Estimates from a network trained on simulations for possibly hypothetical materials

At the ML-r²SCAN level, a (111)-oriented surface of tetragonal NdBi2O4Br (space group P4/mmm) (from the bulk band edges) (remark: 4f levels left out) shows an E_vac − E_VBM of 5.82 eV.
According to ML-r²SCAN, the (001) surface of Ba2CdO3 (space group Immm) (from the bulk band edges) has an E_vac − E_VBM of 3.04 eV.
At the ML-r²SCAN level, the (11-1) surface of Ga2Ge2O7 (space group C2/c) (from the bulk band edges) shows an E_vac − E_VBM of 8.50 eV.
At the ML-r²SCAN level, a (110)-oriented surface of cubic BaLaMgRuO6 (space group F-43m) (from the bulk band edges) shows an E_vac − E_VBM of 5.53 eV.
At the ML-r²SCAN+rVV10 level, a (010)-oriented surface of monoclinic K3BSe3 (space group C2/c) (from the bulk band edges) shows an E_vac − E_VBM of 3.74 eV.
At the ML-HSE06 level, a (100)-oriented surface of triclinic UV3O10 (space group P-1) (from the bulk band edges) shows an E_vac − E_VBM of 8.23 eV.
According to ML-HSE06, a (001)-oriented surface of triclinic ScNSe2S2 (space group P-1) (from the bulk band edges) has an E_vac − E_VBM of 6.24 eV.
At the ML-HSE06 level, a (10-17)-oriented surface of rhombohedral NaLaS2 (space group R-3m) (from the bulk band edges) shows an E_vac − E_VBM of 5.63 eV.